{"formula": "Mg14Zr2GaAg6Mo", "sg": "P4/mmm", "xc": "ML-r²SCAN", "phonon-limited resistivity at 300 K [μΩ cm]": 25.4}
{"formula": "CuSc2Te4", "sg": "Fd-3m", "xc": "ML-PBEsol", "phonon-limited resistivity at 300 K [μΩ cm]": 51}
{"formula": "Hf8Np2Te13", "sg": "Ima2", "xc": "ML-r²SCAN", "phonon-limited resistivity at 300 K [μΩ cm]": 122}
{"formula": "monoclinic Ti3Rh4As4", "sg": "#6", "xc": "ML-PBEsol + SOC", "phonon-limited resistivity at 300 K [μΩ cm]": 167}
{"formula": "hexagonal ORu3", "sg": "#187", "xc": "ML-PBEsol", "phonon-limited resistivity at 300 K [μΩ cm]": 13.2}
{"formula": "Se6Ni16Ge7", "sg": "Fm-3m", "xc": "ML-r²SCAN", "phonon-limited resistivity at 300 K [μΩ cm]": 58}
{"formula": "SrNi2Sn2", "sg": "I4/mmm", "xc": "ML-r²SCAN", "phonon-limited resistivity at 300 K [μΩ cm]": 24.4}
{"formula": "trigonal In4GeSO", "sg": "#164", "xc": "ML-PBEsol", "phonon-limited resistivity at 300 K [μΩ cm]": 57}
{"formula": "trigonal Ni2CH", "sg": "#156", "xc": "ML-PBEsol", "phonon-limited resistivity at 300 K [μΩ cm]": 14.4}
{"formula": "tetragonal Ba5Ga2As", "sg": "#140", "xc": "ML-r²SCAN", "phonon-limited resistivity at 300 K [μΩ cm]": 196}
{"formula": "U8SnGeBi6", "sg": "I4/mmm", "xc": "ML-r²SCAN", "phonon-limited resistivity at 300 K [μΩ cm]": 75}
{"formula": "tetragonal La8ScGa2Co3Au2", "sg": "#139", "xc": "ML-r²SCAN", "phonon-limited resistivity at 300 K [μΩ cm]": 107}
{"formula": "W2MnCoB2", "sg": "Pmc21", "xc": "ML-r²SCAN", "phonon-limited resistivity at 300 K [μΩ cm]": 62}
{"formula": "monoclinic TaGa11Co2", "sg": "#14", "xc": "ML-r²SCAN", "phonon-limited resistivity at 300 K [μΩ cm]": 71}
{"formula": "CuPdSi", "sg": "P-62m", "xc": "ML-r²SCAN", "phonon-limited resistivity at 300 K [μΩ cm]": 21.0}
{"formula": "cubic Ho3NiBiTePt2", "sg": "#198", "xc": "ML-r²SCAN", "phonon-limited resistivity at 300 K [μΩ cm]": 61}
{"formula": "Al4Fe3B2", "sg": "Ia-3d", "xc": "ML-PBEsol", "phonon-limited resistivity at 300 K [μΩ cm]": 73}
{"formula": "trigonal Er4CrGeS3", "sg": "#164", "xc": "ML-r²SCAN", "phonon-limited resistivity at 300 K [μΩ cm]": 66}
{"formula": "CoSi8Ni2", "sg": "Fmm2", "xc": "ML-r²SCAN", "phonon-limited resistivity at 300 K [μΩ cm]": 16.3}
{"formula": "trigonal PdB", "sg": "#156", "xc": "ML-PBEsol + SOC", "phonon-limited resistivity at 300 K [μΩ cm]": 15.8}
{"formula": "tetragonal CeRhC2", "sg": "#78", "xc": "ML-r²SCAN", "phonon-limited resistivity at 300 K [μΩ cm]": 101}
{"formula": "orthorhombic SrMg2Au", "sg": "#63", "xc": "ML-r²SCAN", "phonon-limited resistivity at 300 K [μΩ cm]": 18.5}
{"formula": "orthorhombic Tb2Ti3Si5", "sg": "#72", "xc": "ML-r²SCAN", "phonon-limited resistivity at 300 K [μΩ cm]": 52}
{"formula": "orthorhombic Ca14TbMgCu6Ni", "sg": "#63", "xc": "ML-r²SCAN", "phonon-limited resistivity at 300 K [μΩ cm]": 47}
{"formula": "tetragonal RbNd2Te18Pd2W12", "sg": "#123", "xc": "ML-r²SCAN", "phonon-limited resistivity at 300 K [μΩ cm]": 203}
{"formula": "triclinic MnIr3", "sg": "#1", "xc": "ML-r²SCAN", "phonon-limited resistivity at 300 K [μΩ cm]": 49}
{"formula": "orthorhombic Er3Pd2Ga3", "sg": "#63", "xc": "ML-r²SCAN", "phonon-limited resistivity at 300 K [μΩ cm]": 59}
{"formula": "monoclinic La12ZrSi5Bi2", "sg": "#12", "xc": "ML-r²SCAN", "phonon-limited resistivity at 300 K [μΩ cm]": 264}
{"formula": "triclinic VCoCu3BiPtO11", "sg": "#1", "xc": "ML-PBEsol", "phonon-limited resistivity at 300 K [μΩ cm]": 92}
{"formula": "LaPdAg2", "sg": "Cmcm", "xc": "ML-r²SCAN", "phonon-limited resistivity at 300 K [μΩ cm]": 28.4}
{"formula": "tetragonal SrIrIn5", "sg": "#123", "xc": "ML-r²SCAN", "phonon-limited resistivity at 300 K [μΩ cm]": 16.8}
{"formula": "hexagonal Nb3AlC2", "sg": "#194", "xc": "ML-r²SCAN", "phonon-limited resistivity at 300 K [μΩ cm]": 48}